Machine-learning estimates, not calculations

At the surrogate HSE06 hybrid DFT level, an iron dopant on an aluminum site neighboring a tellurium dopant on an oxygen site in alpha-alumina shows a complex binding energy for (Fe_Al–Te_O)⁰ formed from Fe_Al⁰ + Te_O⁰ (positive if bound) of 0.9 eV. According to surrogate HSE06 hybrid DFT, a calcium dopant on a lanthanum site neighboring a niobium dopant on a lanthanum site in rhombohedral lanthanum aluminate has a complex binding energy for Fermi level at the conduction band minimum (positive if bound) of -0.05 eV. At the ML-HSE06 hybrid DFT level, an arsenic dopant on an aluminum site neighboring an indium dopant on an aluminum site in aluminum nitride (AlN) (remark: shallow levels aren't counted) shows an E(2+/0) - E_VBM of 3.11 eV. At the ML-predicted HSE06 hybrid DFT level, a carbon dopant on a nitrogen site neighboring a cadmium dopant on a silicon site in beta-silicon nitride shows a complex binding energy for (C_N–Cd_Si)²⁻ formed from C_N⁰ + Cd_Si²⁻ (positive if bound) of 0.17 eV.